the interface of InxGa1−xAs (x = 0.375) with InxAl1−xP (x = 0.875), strained to InP (001) was studied in ML-HSE06 + spin-orbit coupling (remark: this method failed a lab check), where its barrier height for holes going from the first layer to the second layer equals 0.52 eV.